Fm-3m indium monotelluride (110)/F-43m gallium phosphide (100) interface; ML-r²SCAN+rVV10 with HSE06 band edges (remark: this method failed a lab check); n-type Schottky barrier height: 1.39 eV
hafnium dodecaboride (Aem2), neutral V_B, B-rich chemical potentials; ML-r²SCAN; defect formation energy: 2.02 eV
I4/mmm Ba2ZnN2(110)/P4mm barium titanate (110) heterojunction; ML-r²SCAN+rVV10 with HSE06 band edges; ΔEv (film relative to the substrate): 2.52 eV
K0.5Ag0.5NbO3/SrSnO3 on Ba0.5Pb0.5Hf0.5Ti0.5O3(001); an ML model of a dielectric-dependent hybrid + spin-orbit coupling (remark: this method failed a lab check); ΔEc (second layer relative to the first layer): 0.61 eV
junction between In0.6875Ga0.3125As0.5625Sb0.4375 and In0.3125Al0.6875As0.75Sb0.25 on CdTe(001); ML-HSE06 + spin-orbit coupling (remark: this method failed a lab check); ΔEv (first layer relative to the second layer): 0.20 eV
Sn3Co4Se3 (Imm2); ML-r²SCAN; incompressibility: 97 GPa
amorphous Si68Zn25S7 oxide; ML-r²SCAN (remark: a learned potential made the glass); static relative permittivity εr: 5.20
rubidium strontium fluoride (Pm-3m), (210) facet, from the bulk band edges; ML-HSE; ionisation energy: 7.72 eV
BeInAlTe4 (I-4), V_Te, at the allowed chemical potentials that minimize its formation energy; ML-r²SCAN with HSE06 band edges (remark: further charges may be stable); formation energy with the Fermi level at midgap: 1.86 eV
P63/mmc ZrNi3(0001) on Fm-3m CaF2(111), fit 3; ML-r²SCAN+rVV10 with HSE06 band edges (remark: this method failed a lab check); n-type Schottky barrier height: 2.98 eV
Sc4Mn4In4Ni21 (C2/m); ML-r²SCAN; formation energy per atom: -0.26 eV per atom
LiCuRhF6 (P42nm); ML-r²SCAN; predicted VBM–CBM gap: 0.54 eV
PmIn3 (R-3m), (0001) facet; ML-r²SCAN; specific surface energy: 0.79 J/m^2
junction between InxAl1−xAs (x = 0.25) and CdxMg1−xS (x = 0.25) on Zn0.625Mg0.375Se(001); ML-HSE06 + spin-orbit coupling (remark: this method failed a lab check); ΔEv (first layer relative to the second layer): 1.91 eV
Ta3Au/aluminum nitride (000-1) Schottky contact; ML-r²SCAN; areal energy density of the interface: 2.26 J/m^2
Ag2Ni2F7 (Fd-3m); ML-r²SCAN+U+rVV10; plasma frequency: 0.72 eV
Sr3MnRhO6 (R-3c), neutral V_Sr, Sr-rich chemical potentials; ML-r²SCAN+U; defect formation energy: 6.27 eV
vanadium(110) bonded to silica(101) (α-cristobalite type); ML-r²SCAN+rVV10 with HSE06 band edges; n-type Schottky barrier height: 3.17 eV
Hf83H17 glass (1.945 g/cm3); ML-r²SCAN+rVV10 (remark: a learned potential made the glass); energy of formation: -0.03 eV per atom
Ba4In6O13 (Iba2), Al_i; an ML model of the study of a defect (r²SCAN, against HSE06's band edges) (remark: further charges may be stable); ΔEf of the defect at midgap under optimal growth conditions for its formation: 0.60 eV
Y4TiSiSb2 (I4/mcm); ML-r²SCAN+rVV10; incompressibility: 76 GPa
CaGeP (P4/nmm); ML-GGA-PBEsol; incompressibility: 55 GPa
ZnSCl2 (R3), neutral V_Cl, Cl-rich chemical potentials; ML-r²SCAN+rVV10; defect formation energy: 2.89 eV
I4/m Hf5Te4(100)/P-4m2 AlInP2(100) [zincblende (110)] junction; ML-r²SCAN+rVV10 (remark: this method failed a lab check); work of separation (WoS): 0.64 J/m^2